The numbers that follow are not calculations or measurements: all are machine-learned estimates of what the specified method would give. Some random noise has been added.

Within ML-predicted r2SCAN+rVV10, the work of adhesion (energy per area to part the interface into relaxed surfaces, leaving the impurity where the energy is lower) for the interface between Ir(111) and K2NiF4-type Sr2TiO4(001) containing S at a coverage of 0.29 ML (remark: this method failed a lab check: a work of adhesion's change between two substrates) comes to 0.64 J/m2.
Based on ML-predicted r2SCAN+rVV10, the relaxed separation work (lower of the values for leaving the impurity on the film or on the substrate) for the Cr(110)-on-NiGe(210) (MnP structure) interface carrying N at 7.0 atoms per nm² (remark: this method has passed no lab check, and failed one on pairs that react) is estimated at 1.7 J/m2.
As for Cd(0001) in contact with anti-rutile-type Ti2N(110) across an interface containing a sheet density of 3.6e14 O atoms per cm² (remark: this method has passed no lab check, and failed one on pairs that react), the work of separation with ML-predicted r2SCAN+rVV10 comes out at 1.7 J/m².
Applied to the Cu(001)/N-ended tungsten carbide-type TaN(0001) junction incorporating a sheet density of 6.7e14 Cl atoms per cm² (remark: not checked against measurements), ML-predicted r2SCAN gives the relaxed work of separation as 0.11 J/m2.
Q: What is the ML-predicted r2SCAN+rVV10 work of separation after relaxation for the Sb(0001)/Nb-ended aluminium diboride-type NbB2(0001) stack with Cl at 2.8 atoms per nm² between the layers (remark: this method has passed no lab check, and failed one on pairs that react)? A: 1.4 J/m2.
In this work, the interfacial work of separation (both surfaces relaxed, impurity retained by the one that binds it more strongly) for Sn(100) in contact with delafossite-type PdCoO2(01-12) across an interface containing H at 0.83 monolayer coverage (remark: not checked against measurements) at the ML-predicted r2SCAN level is 0.7 J/m2.
